{"formula": "iridium containing dissolved indium at 800 kelvin", "xc": "ML-r²SCAN", "GB segregation free energy [eV]": -0.78}
{"formula": "Bi₂ZnMnO₆", "sg": "P4mm, #99", "xc": "ML-r2SCAN+U", "hole effective mass mh* [m_e]": 1.49}